Learned estimates of DFT results for materials that may not exist

When CeHf2N4 (space group C2/m) is calculated with ML-r²SCAN, the formation energy is -1.81 eV/atom.
We ran ML-r2SCAN+rVV10 on Ta3SbPb4O14 (space group Fd-3m, cubic) and found that its formation energy is -2.31 eV/atom.
We ran ML-r²SCAN on La4CoO4 (space group I-4m2) and found that its formation energy is -2.69 eV/atom.
We ran ML-r2SCAN+D4 on SnF4 (space group I-43m, cubic) and found that its formation energy is -2.58 eV/atom.
When BaAc2O4 (space group Cmcm) is calculated with ML-r²SCAN, the formation energy is -3.33 eV/atom.
We ran ML-r2SCAN+D4 on NaTiOF3 (space group P21/c, monoclinic) and found that its formation energy is -3.43 eV/atom.
We ran ML-r²SCAN on Sr2AgCu3Sn4 (space group P-4m2, tetragonal) and found that its formation energy is -0.35 eV/atom.
When FeCo2Ag3Pt3 (space group P-4m2) is calculated with ML-r²SCAN, the formation energy is -0.04 eV/atom.
When La2YScO6 (space group P21/c, monoclinic) is calculated with ML-r²SCAN, the formation energy is -3.79 eV/atom.
When YMg3Ni (space group P21/m, monoclinic) is calculated with ML-r2SCAN+rVV10, the formation energy is -0.14 eV/atom.
When BeSb6P (space group R-3m, rhombohedral) is calculated with ML-r²SCAN, the formation energy is 0.08 eV/atom.
When BaTm2Te3Se (space group P21, monoclinic) is calculated with ML-r2SCAN+rVV10, the formation energy is -1.92 eV/atom.
When C20H14F2O3 (space group P-43n, cubic) is calculated with ML-r2SCAN+rVV10, the formation energy is -0.21 eV/atom.
When BiNaS (space group Pnma, orthorhombic) is calculated with ML-r2SCAN+rVV10, the formation energy is -0.71 eV/atom.
We ran ML-r2SCAN+rVV10 on GdCeCl4 (space group P2/m, monoclinic) and found that its formation energy is -2.46 eV/atom.
When YRuNi (space group P63/mmc, hexagonal) is calculated with ML-r²SCAN, the formation energy is -0.24 eV/atom.
We ran ML-r²SCAN on La2MnGa3Fe4B2 (space group I4mm, tetragonal) and found that its formation energy is -0.27 eV/atom.
When Ba3Cr2O6 (space group R-3c, rhombohedral) is calculated with ML-r2SCAN+U, the formation energy is -2.74 eV/atom.
When ordered GaTe0.5S2.5 (space group P1, triclinic) is calculated with ML-r2SCAN+rVV10, the formation energy is -0.45 eV/atom.
When MnNb2O7 (space group Cmc21, orthorhombic) is calculated with ML-r2SCAN+U, the formation energy is -2.54 eV/atom.
When Fr4SF2 (space group P3m1, trigonal) is calculated with ML-r2SCAN+rVV10, the formation energy is -2.05 eV/atom.
When La8As3P4 (space group C2/m, monoclinic) is calculated with ML-r2SCAN+rVV10, the formation energy is -1.70 eV/atom.
We ran ML-r²SCAN on PdZrFe2Al4 (space group Pm, monoclinic) and found that its formation energy is -0.45 eV/atom.
We ran ML-r²SCAN on Zr5C7 (space group Pmmn) and found that its formation energy is -0.65 eV/atom.